According to ML-r2SCAN+rVV10, SiLaPdZn in R3m has a rms Fermi velocity of 4.68 ×10⁵ m/s.

At the ML-DFT-r2SCAN level, GdFeGe in No. 62 shows a rms Fermi velocity of 2.49 ×10⁵ m/s.

According to ML-DFT-r2SCAN, YNi3Pt2 in P6/mmm has a rms Fermi velocity of 4.12 ×10⁵ m/s.

According to ML-DFT-r2SCAN, Ba5Mn21Sn3Ir7 in No. 44 has a rms Fermi velocity of 1.80 ×10⁵ m/s.

According to ML-DFT-r2SCAN, Ba2Au6Ge in P-3m1 has a rms Fermi velocity of 7.09 ×10⁵ m/s.

At the ML-DFT-r2SCAN level, MnRh4MgGa2 in No. 123 shows a rms Fermi velocity of 4.49 ×10⁵ m/s.

According to ML-DFT-r2SCAN, Li2Hf4V3Fe9N12 in Immm has a rms Fermi velocity of 2.29 ×10⁵ m/s.

According to ML-DFT-r2SCAN, Mg2Au8Mn in No. 71 has a rms Fermi velocity of 8.7 ×10⁵ m/s.

According to ML-DFT-r2SCAN, Fe3Ca2 in Fdd2 has a rms Fermi velocity of 2.22 ×10⁵ m/s.

According to ML-DFT-r2SCAN, Hf5ZrPt6 in P3m1 has a rms Fermi velocity of 3.20 ×10⁵ m/s.

According to ML-DFT-r2SCAN, LaCo4Al2 in No. 136 has a rms Fermi velocity of 2.80 ×10⁵ m/s.

At the ML-DFT-r2SCAN level, Cu3Pd8W4C3 in No. 123 shows a rms Fermi velocity of 4.28 ×10⁵ m/s.

According to ML-DFT-r2SCAN, Ca2RuBiC in No. 123 has a rms Fermi velocity of 7.31 ×10⁵ m/s.

According to ML-DFT-r2SCAN, Mg15Zn2In10Ga5Pt4 in C2/m has a rms Fermi velocity of 7.58 ×10⁵ m/s.

According to ML-DFT-r2SCAN, La2Y3MgTi6 in No. 12 has a rms Fermi velocity of 1.62 ×10⁵ m/s.

At the ML-DFT-r2SCAN level, VGa2Zn2 in Cmmm shows a rms Fermi velocity of 5.14 ×10⁵ m/s.

At the ML-DFT-r2SCAN level, CuIr14Al in No. 38 shows a rms Fermi velocity of 3.21 ×10⁵ m/s.

At the ML-DFT-r2SCAN level, Ba3Pd6Ga2 in No. 229 shows a rms Fermi velocity of 3.80 ×10⁵ m/s.

According to ML-DFT-r2SCAN, La7Mg in No. 225 has a rms Fermi velocity of 3.02 ×10⁵ m/s.

At the ML-DFT-r2SCAN level, Mg2Rh4AlSn in P4/mmm shows a rms Fermi velocity of 8.3 ×10⁵ m/s.

According to ML-r2SCAN+rVV10, AsTe2 in No. 166 has a rms Fermi velocity of 9.9 ×10⁵ m/s.

According to ML-DFT-r2SCAN, Mg3MnAl3Zn2 in No. 189 has a rms Fermi velocity of 6.23 ×10⁵ m/s.

At the ML-DFT-r2SCAN level, MgCu3As2Pd3 in No. 166 shows a rms Fermi velocity of 6.37 ×10⁵ m/s.

According to ML-DFT-r2SCAN, Sc5TiAlCuNi5 in No. 55 has a rms Fermi velocity of 2.82 ×10⁵ m/s.